Learned estimates of DFT results (not first-principles results):

Crystal	Method	Remark	ΔVT [V]
a-SiO2/a-HfO2 heterostructure with a ternary oxide interlayer of 75 cation% Ca and 25 cation% Ga	ML-r²SCAN	a learned potential made the glass; this method failed a lab check; the HfO2 is largely crystalline	-0.661
amorphous SiO2/HfO2 with an oxide layer of 75% Ac and 25% Zr	ML-r²SCAN	a learned potential made the glass; this method failed a lab check; the HfO2 is largely crystalline	-0.507
a-SiO2/a-HfO2 heterostructure with a ternary oxide interlayer of 75 cation% Pa and 25 cation% Ce	ML-r²SCAN	a learned potential made the glass; this method failed a lab check; the HfO2 is largely crystalline	-0.371
amorphous SiO2/HfO2 with an oxide layer of 50% Ag and 50% Nd	ML-r²SCAN	a learned potential made the glass; this method failed a lab check; the HfO2 is largely crystalline	-0.855
amorphous SiO2/HfO2 with an oxide layer of 50% Gd and 50% Ta	ML-r²SCAN	a learned potential made the glass; this method failed a lab check; the HfO2 is largely crystalline	-0.209
amorphous SiO2/HfO2 with an oxide layer of 75% Nb and 25% Ta	ML-r²SCAN	a learned potential made the glass; this method failed a lab check; the HfO2 is largely crystalline	-0.232
a-SiO2/a-HfO2 heterostructure with a ternary oxide interlayer of 50 cation% Sc and 50 cation% Ga	ML-r²SCAN	a learned potential made the glass; this method failed a lab check; the HfO2 is largely crystalline	-0.032
a-SiO2/a-HfO2 heterostructure with a ternary oxide interlayer of 75 cation% Ce and 25 cation% Te	ML-r²SCAN	a learned potential made the glass; this method failed a lab check; the HfO2 is largely crystalline	-0.560
a-SiO2/a-HfO2 heterostructure with a ternary oxide interlayer of 50 cation% Dy and 50 cation% Ra	ML-r²SCAN	a learned potential made the glass; this method failed a lab check; the HfO2 is largely crystalline	-0.767
a-SiO2/a-HfO2 heterostructure with a ternary oxide interlayer of 75 cation% Sc and 25 cation% Rb	ML-r²SCAN	a learned potential made the glass; this method failed a lab check; the HfO2 is largely crystalline	-0.677
a-SiO2/a-HfO2 heterostructure with a ternary oxide interlayer of 50 cation% Ca and 50 cation% Ti	ML-r²SCAN	a learned potential made the glass; this method failed a lab check; the HfO2 is largely crystalline	-0.442
a-SiO2/a-HfO2 heterostructure with a ternary oxide interlayer of 75 cation% Lu and 25 cation% Pr	ML-r²SCAN	a learned potential made the glass; this method failed a lab check; the HfO2 is largely crystalline	-0.337
a-SiO2/a-HfO2 heterostructure with a ternary oxide interlayer of 75 cation% Li and 25 cation% V	ML-r²SCAN	a learned potential made the glass; this method failed a lab check; the HfO2 is largely crystalline	-0.825
a-SiO2/a-HfO2 heterostructure with a ternary oxide interlayer of 50 cation% Tl and 50 cation% Ho	ML-r²SCAN	a learned potential made the glass; this method failed a lab check; the HfO2 is largely crystalline	-0.785
amorphous SiO2/HfO2 with an oxide layer of 75% Ce and 25% In	ML-r²SCAN	a learned potential made the glass; this method failed a lab check; the HfO2 is largely crystalline	-0.422
a-SiO2/a-HfO2 heterostructure with a ternary oxide interlayer of 75 cation% Pa and 25 cation% Te	ML-r²SCAN	a learned potential made the glass; this method failed a lab check; the HfO2 is largely crystalline	-0.392
a-SiO2/a-HfO2 heterostructure with a ternary oxide interlayer of 75 cation% Tl and 25 cation% La	ML-r²SCAN	a learned potential made the glass; this method failed a lab check; the HfO2 is largely crystalline	-1.061
amorphous SiO2/HfO2 with an oxide layer of 50% Po and 50% Zr	ML-r²SCAN	a learned potential made the glass; this method failed a lab check; the HfO2 is largely crystalline	-0.679
a-SiO2/a-HfO2 heterostructure with a ternary oxide interlayer of 75 cation% Ce and 25 cation% Ti	ML-r²SCAN	a learned potential made the glass; this method failed a lab check; the HfO2 is largely crystalline	-0.449
amorphous SiO2/HfO2 with an oxide layer of 75% Po and 25% Nb	ML-r²SCAN	a learned potential made the glass; this method failed a lab check; the HfO2 is largely crystalline	-0.855
a-SiO2/a-HfO2 heterostructure with a ternary oxide interlayer of 75 cation% Sn and 25 cation% Ta	ML-r²SCAN	a learned potential made the glass; this method failed a lab check; the HfO2 is largely crystalline	-0.092
a-SiO2/a-HfO2 heterostructure with a ternary oxide interlayer of 75 cation% B and 25 cation% Ge	ML-r²SCAN	a learned potential made the glass; this method failed a lab check; the HfO2 is largely crystalline	-0.151
a-SiO2/a-HfO2 heterostructure with a ternary oxide interlayer of 75 cation% Al and 25 cation% Tm	ML-r²SCAN	a learned potential made the glass; this method failed a lab check; the HfO2 is largely crystalline	0.025
amorphous SiO2/HfO2 stack with an oxide layer whose cations are 50% europium and 50% calcium at a combined areal density of 3.6×10¹⁴ cm⁻²	ML-r²SCAN	a learned potential made the glass; this method failed a lab check; the HfO2 is largely crystalline	-0.676
a-SiO2/a-HfO2 heterostructure with a ternary oxide interlayer of 50 cation% La and 50 cation% V	ML-r²SCAN	a learned potential made the glass; this method failed a lab check; the HfO2 is largely crystalline	-0.386
a-SiO2/a-HfO2 heterostructure with a ternary oxide interlayer of 75 cation% La and 25 cation% C	ML-r²SCAN	a learned potential made the glass; this method failed a lab check; the HfO2 is largely crystalline	-0.615
a-SiO2/a-HfO2 heterostructure with a ternary oxide interlayer of 50 cation% Nd and 50 cation% V	ML-r²SCAN	a learned potential made the glass; this method failed a lab check; the HfO2 is largely crystalline	-0.335
a-SiO2/a-HfO2 heterostructure with a ternary oxide interlayer of 50 cation% Al and 50 cation% Tc	ML-r²SCAN	a learned potential made the glass; this method failed a lab check; the HfO2 is largely crystalline	-0.043
a-SiO2/a-HfO2 heterostructure with a ternary oxide interlayer of 50 cation% Sr and 50 cation% Zr	ML-r²SCAN	a learned potential made the glass; this method failed a lab check; the HfO2 is largely crystalline	-0.695
a-SiO2/a-HfO2 heterostructure with a ternary oxide interlayer of 75 cation% Sc and 25 cation% Ba	ML-r²SCAN	a learned potential made the glass; this method failed a lab check; the HfO2 is largely crystalline	-0.560
a-SiO2/a-HfO2 heterostructure with a ternary oxide interlayer of 75 cation% Nb and 25 cation% Pr	ML-r²SCAN	a learned potential made the glass; this method failed a lab check; the HfO2 is largely crystalline	-0.256
a-SiO2/a-HfO2 heterostructure with a ternary oxide interlayer of 75 cation% Ce and 25 cation% Ga	ML-r²SCAN	a learned potential made the glass; this method failed a lab check; the HfO2 is largely crystalline	-0.407